Estimates, from a fitted model

Table. ML-estimated band gap [eV].
BiCr0.4Al0.6Se3, 0.71
KBa0.7Mn0.3Bi, 0.35
Cd(BrO3)2 (space group Pbca, #61), 5.0
GaBi8HI2O13, 2.5
HIO4, 3.5
As3Pb2BrO6 (space group Pnma), 3.2
TmMoO3 (space group C2/c, #15), 1.6
Si0.95Ge0.05O2, 8.2
Rb2NaVCl6, 2.6
Al0.45Ga0.55N, 4.4
SnS0.4Te0.6, 0.52
In0.2Al0.6As0.8P0.4, 1.3
Si3P6Pt2O25, 3.3
Fe4Pb2O9F2, 1.9
In2Fe0.7Co0.3S4, 1.3
Ni2BN2Cl, 2.3